{"compound": "tantalum metal (Ta)", "space_group": "No. 194", "system": "dilute Mn impurity", "method": "ML-r2SCAN", "enthalpy of dissolution of the solute from its elemental form [eV]": 0.19}
{"compound": "(101) La3NbO7 surface", "space_group": "No. 63", "method": "an ML model of the study of adsorption in HSE06+D4 (starting from r²SCAN's structures)", "CO adsorption energy (HSE06+D4) [eV]": -0.61}
{"compound": "Cs2Ni3S4", "space_group": "Fmmm", "system": "temperature: 300", "method": "ML-r2SCAN", "lattice contribution to the thermal conductivity at 300 K (directional average, single isotope per element, r2SCAN + BTE) [W m⁻¹ K⁻¹]": 3.4}
{"compound": "Cmcm ZrSi2(021) on I4/m Ti4O5(101)", "method": "ML-r²SCAN+rVV10", "remark": "this method failed a lab check", "work of separation [J m⁻²]": 3.04}
{"compound": "glassy 59SnO2·41HfO2", "method": "ML-r²SCAN with HSE06's shift", "remark": "a learned potential made the glass; this method failed a lab check", "predicted Tauc band gap [eV]": 3.33}
{"compound": "tin(IV) selenide (SnSe2)", "space_group": "No. 164", "system": "Sb dopant on a Sn site", "method": "ML-HSE06", "remark": "further charges may be stable", "transition level ε(+/0) measured from the VBM [eV]": 0.83}
{"compound": "Gd20H39N5O7", "space_group": "P1", "method": "ML-r²SCAN+rVV10", "effective mass of a hole (m*_h) [mₑ]": 5.5}
{"compound": "interface of InAlSb (In content 25%) with Hg0.4375Cd0.1875Mg0.375Se, coherently strained to (110)-oriented GaSb", "method": "ML-HSE06+SOC", "remark": "this method failed a lab check", "E_v(first layer) - E_v(second layer) [eV]": 1.30}
{"compound": "a-SiO2/(Ag,Ra)O_x/a-HfO2 (Ag:Ra = 50:50 in the interlayer)", "method": "ML-r2SCAN", "remark": "a learned potential made the glass; this method failed a lab check; the HfO2 is largely crystalline", "change in threshold voltage [V]": -1.215}
{"compound": "bismuth(III) oxide (Bi2O3)", "space_group": "No. 62", "system": "(001)-oriented surface", "method": "ML-r2SCAN", "ionization energy [eV]": 5.37}
{"compound": "TiZrAg6", "space_group": "No. 25", "method": "ML-r2SCAN", "E_f [eV per atom]": -0.02}
{"compound": "amorphous Ti53Sr25Al18B4 oxide", "method": "ML-r²SCAN with HSE06's shift", "remark": "a learned potential made the glass; this method failed a lab check", "predicted Tauc band gap [eV]": 4.42}
{"compound": "CrBi3Br2Cl10", "space_group": "No. 6", "method": "ML-r2SCAN", "E_f [eV per atom]": -1.16}
{"compound": "Ru6GaTi5", "space_group": "Immm", "method": "ML-r2SCAN", "Drude plasma frequency [eV]": 3.75}
{"compound": "(001) Ga2TiF8 surface", "space_group": "No. 12", "system": "from the bulk band edges", "method": "ML-HSE06", "ionization energy [eV]": 8.10}
{"compound": "RbNdSe2(0001) [R-3m]/GeSb2Te4(0001) [R-3m]", "method": "ML-r²SCAN+rVV10 with HSE06 band edges", "remark": "4f levels left out", "E_v(film) - E_v(substrate) [eV]": 0.38}